# A fitted model's guesses for materials that may not exist

formula; space group; functional; zero-point vibrational energy [meV per atom]
LuY₇O₁₂; C2/c; ML-DFT (r2SCAN); 59
ZnGeAsP; Cc; ML-DFT (r2SCAN); 39
Na₃GeS₃; P2₁/c; ML-r²SCAN+rVV10; 34
Ba₃CaCr₂O₉; P6₃/m; ML-DFT (r2SCAN); 59
YCo3; R-3m; ML-DFT (r2SCAN); 31
Ba₈Ga₂P₈Rh₄O₃₇; P1̄; ML-DFT (r2SCAN); 80
ScOCl; P4/nmm; ML-DFT (r2SCAN); 55
LiTl₂MoF₆; I4₁/amd; ML-r²SCAN+U; 38